Estimated by a model fitted to DFT

At the estimated r²SCAN+rVV10 level, tetragonal CuAu(110) deposited on anti-ThCr2Si2-type Gd2BiO2(101) shows a work of separation per unit area of 1.35 J/m2.